# Learned estimates of DFT results for real and hypothetical materials

We ran ML-DFT (r2SCAN) on TiGe2O4 [P42/mbc] (at 300 K) and found that its percentage contribution of four-phonon processes to the scattering of heat-carrying phonons is 11.5. When Be3TeSe2 [Cmc2_1] (at 300 K) is calculated with ML-r2SCAN+rVV10, the percentage contribution of four-phonon processes to the scattering of heat-carrying phonons is 5.48. We ran ML-DFT (r2SCAN) on Ge(TaO4)F [Pnma] (at 300 K) and found that its percentage contribution of four-phonon processes to the scattering of heat-carrying phonons is 8.1. When BaCuO2 [Cmcm] (at 300 K) is calculated with ML-DFT (r2SCAN), the percentage contribution of four-phonon processes to the scattering of heat-carrying phonons is 8.8. When CaAl2As2O7 [R32] (at 300 K) is calculated with ML-DFT (r2SCAN), the percentage contribution of four-phonon processes to the scattering of heat-carrying phonons is 10.0. When ScTiCoNiAs2 [R3m] (at 300 K) is calculated with ML-r2SCAN+rVV10, the percentage contribution of four-phonon processes to the scattering of heat-carrying phonons is 3.83. When Ba3AlN3 [P6_3/m] (at 300 K) is calculated with ML-DFT (r2SCAN), the percentage contribution of four-phonon processes to the scattering of heat-carrying phonons is 8.1. When Ba7Mo4O19 [C2/m] (at 300 K) is calculated with ML-DFT (r2SCAN), the percentage contribution of four-phonon processes to the scattering of heat-carrying phonons is 15.4. When Gd2GeO5 [C2/c] (at 300 K) is calculated with ML-DFT (r2SCAN), the percentage contribution of four-phonon processes to the scattering of heat-carrying phonons is 10.5. When SrTeF6 [R-3] (at 300 K) is calculated with ML-DFT (r2SCAN), the percentage contribution of four-phonon processes to the scattering of heat-carrying phonons is 30.6. When NaYO2 [I4_1/amd] (at 300 K) is calculated with ML-DFT (r2SCAN), the percentage contribution of four-phonon processes to the scattering of heat-carrying phonons is 15.9. When K3YSe3 [P2_13] (at 300 K) is calculated with ML-r2SCAN+rVV10, the percentage contribution of four-phonon processes to the scattering of heat-carrying phonons is 9.8.